"Bi1.5Sb0.5Te1.91Se1.09","ML-estimated Debye temperature θ_D","226 K"
Keep in mind that the ML-estimated θ_D of LaEuGe15IrOs4 is 378 kelvin.
Chapter 3 focuses on Co6LiGe4, with an ML-estimated Debye temperature of 448 K.
Property summary for Cu8Fe: ML-estimated Debye characteristic temperature, 337 kelvin.